Surrogate-model predictions

[surrogate HSE06] 4H-SiC (P63mc), single K interstitial next to Sb occupying one C site (remark: shallow levels aren't counted): charge transition level (+2/0) below the conduction band minimum = 0.13 eV
[surrogate HSE06] monoclinic ZrO2, Ba_Zr-Mo_Zr pair (remark: shallow levels aren't counted): -1/-2 level below the conduction band minimum = 1.5 eV
[ML-predicted HSE06] monoclinic Ga2O3, first-neighbour pair formed by the Fe interstitial and C on the O sublattice (remark: shallow levels aren't counted): +5/+4 transition level relative to the CBM (downward) = 2.62 eV
[surrogate HSE06] alpha-Al2O3, nearest-neighbour pair of substitutional Ti on the Al site and interstitial Cu (remark: shallow levels aren't counted): 0/-2 level below the conduction band minimum = 0.51 eV